Surrogate-model predictions

| Compound | Space group | Case | Theory | Remark | Result |
|---|---|---|---|---|---|
| zinc-blende CdTe | F-43m | Na on Cd's site next to interstitial N | ML-predicted HSE06 | - | binding energy (positive if they attract) (Fermi level at mid-gap) 0.29 eV |
| baddeleyite-type HfO2 | - | sodium–aluminum defect pair (NaHf–AlHf) | ML-estimated HSE06 | shallow levels aren't counted | transition level above valence band (-2/-4) 2.23 eV |
| α-Al2O3 | R-3c | vacancy–iron defect pair (VAl–FeAl) | estimated HSE06 | - | binding energy (positive if they attract) (Fe_Al(+1) + v_Al(+1) → Fe_Al–v_Al(+2)) 0.4 eV |
| InGaZnO4 | P2/m | Ca on Zn's site next to interstitial K, an ordered alloy | ML-predicted HSE06 | - | binding energy (positive if they attract) (Fermi level at the conduction band's bottom) 0.09 eV |
| Cu2O | Pn-3m | vacancy of Cu next to interstitial Li | estimated HSE06 | - | binding energy (positive if they attract) (v_Cu(-1) + Li_i(+1) → v_Cu–Li_i(0)) 1.92 eV |
| sinoite (N2OSi2) | - | nickel–gallium defect pair (Ni(i)–Ga(N)) | ML-predicted HSE06 | - | binding energy (positive if they attract) (Ga_N(+1) + Ni_i(+1) → Ga_N–Ni_i(+2)) 0.45 eV |
| zinc-blende ZnSe | F-43m | Ca on Zn's site next to interstitial Fe | ML-estimated HSE06 | - | binding energy (positive if they attract) (Ca_Zn(0) + Fe_i(+2) → Ca_Zn–Fe_i(+2)) 0.21 eV |
| Si-I | - | iron–sulfur defect pair (Fe(i)–S(Si)) | surrogate HSE06 | shallow levels aren't counted | transition level above valence band (+2/+1) 0.32 eV |
| zinc-blende InP | - | K(i) migration, 1+ charge state | ML-predicted HSE06 | - | migration barrier 1.19 eV |
| rutile O2Sn | P42/mnm | beryllium–zinc defect pair (Be(i)–Zn(Sn)) | ML-HSE06 | - | binding energy (positive if they attract) (Fermi level at the conduction band's bottom) 2.67 eV |
| monoclinic ZrO2 | P21/c | interstitial Na next to interstitial Zr | ML-estimated HSE06 | shallow levels aren't counted | transition level above valence band (+2/+1) 4.21 eV |
| wurtzite GaN | P63mc | cobalt–beryllium defect pair (Co(i)–Be(Ga)) | estimated HSE06 | - | binding energy (positive if they attract) (between neutral defects) 3.94 eV |
| β-Si3N4 | P63/m | B on Si's site next to Ca on Si's site | surrogate HSE06 | shallow levels aren't counted | transition level above valence band (-1/-2) 1.94 eV |
| zinc-blende AlAs | F-43m | O on As's site next to interstitial Cr | ML-predicted HSE06 | shallow levels aren't counted | transition level above valence band (+1/0) 1.1 eV |
| HfO4Zr | Pc | calcium–calcium defect pair (CaZr–CaZr), long-range-ordered alloy | surrogate HSE06 | - | binding energy (positive if they attract) (Fermi level at mid-gap) -0.62 eV |
| zinc-blende AsGa | F-43m | lithium–arsenic defect pair (Li(i)–As(Ga)) | ML-estimated HSE06 | - | binding energy (positive if they attract) (between neutral defects) 0.32 eV |
| zinc-blende GeSi | - | carbon–boron defect pair (C(i)–B(Si)), long-range-ordered alloy | estimated HSE06 | shallow levels aren't counted | transition level above valence band (0/-1) 0.67 eV |
| quartz (O2Si) | P3221 | hydrogen–phosphorus defect pair (H(i)–P(Si)) | ML-predicted HSE06 | shallow levels aren't counted | transition level above valence band (0/-2) 7.21 eV |
| α-BeO | - | hydrogen–tungsten defect pair (H(i)–W(Be)) | estimated HSE06 | - | binding energy (positive if they attract) (W_Be(+3) + H_i(+1) → W_Be–H_i(+4)) -2.2 eV |
| rhombohedral LaAlO3 | R-3c | Be on La's site next to Ni on La's site | ML-estimated HSE06 | - | binding energy (positive if they attract) (Fermi level at the valence band's top) 0.54 eV |
| monoclinic Ga2O3 | - | lithium–chlorine defect pair (Li(i)–Cl(O)) | ML-HSE06 | - | binding energy (positive if they attract) (Cl_O(+1) + Li_i(+1) → Cl_O–Li_i(+2)) -0.35 eV |
| 2H-MoS2 | - | vacancy–germanium defect pair (VS–GeMo) | estimated HSE06 | - | binding energy (positive if they attract) (Ge_Mo(-1) + v_S(0) → Ge_Mo–v_S(-1)) 0.81 eV |
| Sc2O3 | Ia-3 | Br migration by the interstitial mechanism, bixbyite, charge -1 | estimated r²SCAN | - | migration barrier 1.66 eV |
| cubic diamond (C) | - | lithium–germanium defect pair (Li(i)–Ge(C)) | ML-HSE06 | - | binding energy (positive if they attract) (Ge_C(0) + Li_i(0) → Ge_C–Li_i(0)) 0.67 eV |
| ZnO | P63mc | Ti migration by the interstitial mechanism, wurtzite, charge +3 | surrogate r²SCAN | - | migration barrier 1.15 eV |
| MgO | Fm-3m | Ag on Mg's site next to B on Mg's site | ML-predicted HSE06 | - | binding energy (positive if they attract) (between neutral defects) 4.4 eV |
| hexagonal BN | - | iron–carbon defect pair (Fe(i)–C(N)) | ML-predicted HSE06 | - | binding energy (positive if they attract) (C_N(-1) + Fe_i(+1) → C_N–Fe_i(0)) 2.18 eV |
| tetragonal GeO2 | - | cobalt–aluminum defect pair (Co(i)–Al(Ge)) | surrogate HSE06 | - | binding energy (positive if they attract) (Al_Ge(-1) + Co_i(+3) → Al_Ge–Co_i(+2)) 1.63 eV |
| 4H-CSi | - | lanthanum–copper defect pair (LaSi–CuC) | surrogate HSE06 | - | binding energy (positive if they attract) (Cu_C(0) + La_Si(-1) → Cu_C–La_Si(-1)) 1.47 eV |
| 2H-WSe2 | P63/mmc | interstitial Fe next to interstitial vanadium (V, which isn't a vacancy) | ML-estimated HSE06 | - | binding energy (positive if they attract) (Fe_i(+1) + vanadium_i(+2) → Fe_i–vanadium_i(+3)) -0.46 eV |
| rhombohedral FOY | - | interstitial vanadium diffusion, neutral charge state | ML-r²SCAN | - | migration barrier 2.06 eV |
| tungstenite (S2W) | P63/mmc | oxygen–gallium defect pair (OS–GaW) | ML-estimated HSE06 | shallow levels aren't counted | transition level above valence band (-2/-3) 1.09 eV |